# A fitted model's guesses for possibly hypothetical materials

[ML-HSE06 + spin-orbit coupling] Al0.875Ga0.125As0.3125Sb0.6875/In0.6875Ga0.3125As0.75Sb0.25 heterojunction on a (001) InP substrate (remark: this method failed a lab check): electron barrier from the first layer into the second = -0.94 eV
[ML-r2SCAN+rVV10 with HSE06 band edges] trigonal Pr2O3(01-11)/trigonal CaMg2Sb2(0001) heterojunction (remark: 4f levels left out): valence offset (film less substrate) = -3.38 eV
[ML-r2SCAN+rVV10] CaSbSi2 (P-1, triclinic): shear modulus = 25.8 GPa
[ML-r2SCAN+U] Fe6Mn2S10Si (P-43m, cubic) (remark: without LO-TO splitting): highest zone-center phonon = 418 cm⁻¹